Predictions of a model fitted to DFT for materials that may not exist.

| Compound | Symmetry | System | Functional | Remark | Transition level above valence band (+1/0) [eV] |
|---|---|---|---|---|---|
| WLu₂O₆ | P4₂/mnm, No. 136 | F(O) | ML-HSE06 | further charges may be stable | 3.4 |
| VO₅P | P4/n, No. 85 | F(O) | ML-HSE06 | further charges may be stable | 1.6 |
| MgSr₂TeO₆ | C2/m, No. 12 | N(O) | ML-HSE06 | further charges may be stable | 1.3 |
| Hf₂N₂S | Immm, No. 71 | Nb(Hf) | ML-r2SCAN with HSE06 band edges | further charges may be stable | 2.1 |
| V₇Ta₃O₂₅ | P4/n, No. 85 | interstitial vanadium | ML-r2SCAN with HSE06 band edges | further charges may be stable | 2.6 |
| CSi | F-43m | interstitial Si | ML-HSE06 | further charges may be stable | 2.1 |
| rock-salt CdO | - | Cdᵢ | ML-r2SCAN with HSE06 band edges | further charges may be stable | 0.9 |
| Cs2LiB3H12 | I-42m | interstitial H | ML-r2SCAN with HSE06 band edges | further charges may be stable | 4.0 |
| BaAlBO₃F₂ | P1, No. 1 | O(F) | ML-r2SCAN with HSE06 band edges | further charges may be stable | 1.2 |
| C16H14NPS2 | Pc | interstitial C | ML-r2SCAN with HSE06 band edges | further charges may be stable | 1.1 |
| CdMg₂Se₂S | Cmc2₁, No. 36 | vanadium atom occupying a Cd lattice site | ML-HSE06 | further charges may be stable | 1.8 |
| NiSc24Se24S23 | P1 | Sc on Se's site | ML-HSE06 | further charges may be stable | 1.1 |